These calculated values have been blurred a little, so none is exact

When an Y–N defect pair (Y_Al–N_i) in AlN is calculated with approximate HSE06 hybrid DFT, the E_CBM - E(3+/2+) is 5.51 eV.